compound & space group & system & method & energy of hydrogen adsorption with the regularized-restored SCAN (r²SCAN) functional [eV] \\
\hline
TiNiO3 (titanium nickel oxide) & Pnma, orthorhombic & (1 1 1)-oriented surface & ML-DFT-r2SCAN & -0.37 \\